Surrogate-model predictions

formula  theory  remark  result
Ir(111) bonded to TaN(11−20) (ε-TaN type)  ML-estimated r2SCAN+rVV10  this method has passed no lab check, and failed one on pairs that react  separation work 2.5 J m⁻²
C15 ZrW<sub>2</sub>(110) on zinc-blende BeTe(110)  ML-estimated r2SCAN+rVV10  this method failed a lab check: work of separation  ideal work of separation (W<sub>sep</sub>) 2.58 J m⁻²
Fm-3m Cu(111) on P-4m2 CdZnTe2(112) [zincblende (110)]  ML-estimated r2SCAN+rVV10  this method failed a lab check: work of separation  ideal work of separation (W<sub>sep</sub>) 1.2 J m⁻²
chalcopyrite AgGaTe<sub>2</sub>(101) on half-Heusler YPtSb(110)  ML-estimated r2SCAN+rVV10  -  ideal work of separation (W<sub>sep</sub>) 1.14 J m⁻²
hexagonal Ni<sub>3</sub>N(11-21) on D022 NbGa<sub>3</sub>(101)  ML-estimated r2SCAN+rVV10  -  ideal work of separation (W<sub>sep</sub>) 3.56 J m⁻²
Im-3m Ta(110) on Cmc21 Rb2S3(110)  ML-estimated r2SCAN+rVV10  this method failed a lab check: work of separation  ideal work of separation (W<sub>sep</sub>) 1.65 J m⁻²
tetragonal TaAs(001) on antifluorite K<sub>2</sub>Te(111)  ML-estimated r2SCAN+rVV10  this method failed a lab check: work of separation  ideal work of separation (W<sub>sep</sub>) 0.73 J m⁻²
hexagonal Ru<sub>2</sub>B<sub>3</sub>(10-12) on β′-TaRu(101)  ML-estimated r2SCAN+rVV10  -  ideal work of separation (W<sub>sep</sub>) 5.46 J m⁻²
Fm-3m Al(110) on F-43m ZnTe(100)  ML-estimated r2SCAN+rVV10  this method failed a lab check: work of separation  ideal work of separation (W<sub>sep</sub>) 0.7 J m⁻²
β-Mn-type Mo<sub>3</sub>Al<sub>2</sub>C(100) on C40 TaGe<sub>2</sub>(10-10)  ML-estimated r2SCAN+rVV10  -  ideal work of separation (W<sub>sep</sub>) 3.53 J m⁻²
W(110) bonded to B-terminated aluminium diboride-type AlB<sub>2</sub>(0001)  ML-estimated r2SCAN+rVV10  this method has passed no lab check, and failed one on pairs that react  separation work 5.14 J m⁻²
tetragonal TaAs(001) on tetragonal Hf<sub>3</sub>Te<sub>2</sub>(001)  ML-estimated r2SCAN+rVV10  -  ideal work of separation (W<sub>sep</sub>) 1.45 J m⁻²
cubic RuAl(111) on fcc Pt(111)  ML-estimated r2SCAN+rVV10  -  ideal work of separation (W<sub>sep</sub>) 4.72 J m⁻²
cubic CoAl(100) on hexagonal YCuO<sub>2</sub>(10-10)  ML-estimated r2SCAN+rVV10  this method failed a lab check: work of separation  ideal work of separation (W<sub>sep</sub>) 2.31 J m⁻²
cubic ZrMo<sub>2</sub>(110) on hexagonal HfB<sub>2</sub>(10-11)  ML-estimated r2SCAN+rVV10  -  ideal work of separation (W<sub>sep</sub>) 4.54 J m⁻²
tetragonal CoSn<sub>2</sub>(110) on tetragonal MgF<sub>2</sub>(101)  ML-estimated r2SCAN+rVV10  this method failed a lab check: work of separation  ideal work of separation (W<sub>sep</sub>) 0.42 J m⁻²
Fm-3m LaS(100) on Pnnm OsP2(101)  ML-estimated r2SCAN+rVV10  this method failed a lab check: work of separation  ideal work of separation (W<sub>sep</sub>) 2.32 J m⁻²
orthorhombic Na<sub>3</sub>AgO<sub>2</sub>(001) on orthorhombic perovskite NaMgF<sub>3</sub>(010)  ML-estimated r2SCAN+rVV10  -  ideal work of separation (W<sub>sep</sub>) 1.01 J m⁻²
cubic LaPd<sub>3</sub>(100) on monoclinic Hf<sub>2</sub>Te(001)  ML-estimated r2SCAN+rVV10  -  ideal work of separation (W<sub>sep</sub>) 2.27 J m⁻²
B2 TiRe(100) on tetragonal SrHBr(001)  ML-estimated r2SCAN+rVV10  this method failed a lab check: work of separation  ideal work of separation (W<sub>sep</sub>) 0.6 J m⁻²
monoclinic Ni<sub>3</sub>Sn<sub>4</sub>(20-1) on hexagonal PtSb(10-11)  ML-estimated r2SCAN+rVV10  -  ideal work of separation (W<sub>sep</sub>) 2.35 J m⁻²
TiAl(101) bonded to Si<sub>3</sub>N<sub>4</sub>(0001) (β-silicon nitride type)  ML-estimated r2SCAN+rVV10  this method failed its lab check  separation work 2.93 J m⁻²
Mg(0001) bonded to Al-terminated 211 MAX-type Ti<sub>2</sub>AlN(0001)  ML-estimated r2SCAN+rVV10  this method has passed no lab check, and failed one on pairs that react  separation work 1.55 J m⁻²
cubic SrMg(110) on AlB2-type YSi<sub>2</sub>(11-20)  ML-estimated r2SCAN+rVV10  -  ideal work of separation (W<sub>sep</sub>) 1.42 J m⁻²